Properties predicted by machine learning for possibly hypothetical materials (not simulated directly)

formula, space group, functional, shear modulus of elasticity [GPa]
Sc7Pt4Te, P4/mmm, ML-DFT-r2SCAN, 32.3
Ni4Mn4Ti7TaO24, R3, ML-DFT-r2SCAN, 74
Cs2BeAlTiO4(PO4), P21, ML-DFT-r2SCAN, 25.3
K3NbTeS3, P1, ML-r2SCAN+rVV10, 7.8
Y2TiRh3, P4/mmm, ML-DFT-r2SCAN, 35.9
Hf2Zr7Sc2Ti3, Cmcm, ML-DFT-r2SCAN, 41.8
Y6Fe3Pt24C5, Fmm2, ML-DFT-r2SCAN, 65
LiNbPd16Mg8Al6, Fm-3m, ML-DFT-r2SCAN, 36.8